Properties predicted by machine learning for known or invented materials.

With ML-r2SCAN, we obtain for a solid solution of mercury in tantalum at a temperature of 400 K a Gibbs free energy of grain boundary segregation of -0.53 eV.
With ML-r2SCAN, we obtain for Ca₂Cu₂Ni (211) (space group Immm) a γ_surf of 0.91 J m-2.